Values estimated by a neural network for materials that may not exist (not calculations)

Calculations on amorphous Mg0.57Ta0.31Si0.12O1.585 with ML-r²SCAN (remark: a learned potential made the glass) yield a predicted band gap including tail states of 3.99 eV.
With ML-r²SCAN+rVV10 with HSE06 band edges, we obtain for orthorhombic Sr3Sn2O7(100) contacted by hexagonal Nb3S4(11-20) (remark: this method failed a lab check) an E_c − E_F at the interface of 1.45 eV.
Calculations on an intermetallic MnRu5Ir6(010) slab in Cmmm with ML-r²SCAN yield a vacuum work function of 5.00 eV.
With ML-r²SCAN, we obtain for AgSiTe2 in P-1 an E_f of -0.10 eV per atom.
With ML-r²SCAN+rVV10, we obtain for the (010) surface of TiC2N6H12F6 in C2/m a valence band maximum below the vacuum level of 6.89 eV.
With ML-r²SCAN+rVV10, we obtain for the (001) surface of BiAlS in Pnma a valence band maximum below the vacuum level of 5.24 eV.
With ML-HSE06, we obtain for C18H15ClO3 in P-1 a predicted bandgap of 3.57 eV.
With ML-r²SCAN, we obtain for amorphous Ti0.64W0.14Si0.13In0.09O2.095 (remark: a learned potential made the glass) a dielectric constant κ (static) of 19.1.
With an ML model of the study of adsorption in HSE06+D4 (starting from r²SCAN's structures), we obtain for the (131) face of titanium chromium carbide TiCr5C6 in C2/m an OH adsorption energy (HSE06+D4) of -0.10 eV.
With ML-r²SCAN with HSE06 band edges, we obtain for substitutional nitrogen on the oxygen site (N_O) in lead(II) carbonate (PbCO3) in Pnma (remark: further charges may be stable) an E(0/-) - E_VBM of 1.80 eV.
Calculations on BaNi4O5 in C2/m with ML-r²SCAN+U and HSE06 yield an ε_s of 14.5.
With ML-r²SCAN+rVV10, we obtain for the neodymium lead nitride Nd3PbN in Pm-3m an E_f of -1.09 eV per atom.
With ML-r²SCAN+rVV10, we obtain for antimonene monolayer in contact with PdBi2 an unrelaxed separation energy per unit area of 0.35 J/m2.
With ML-r²SCAN+D3, we obtain for amorphous As12Si5S83 (remark: a learned potential made the glass) an E_form of -0.07 eV per atom.
With ML-HSE06, we obtain for LaHfTaO6 in Pna21 an electronic dielectric constant of 4.32.
With ML-r²SCAN, we obtain for the silver scandium hafnium telluride AgScHf2Te6 in P-31m a predicted bandgap of 0.39 eV.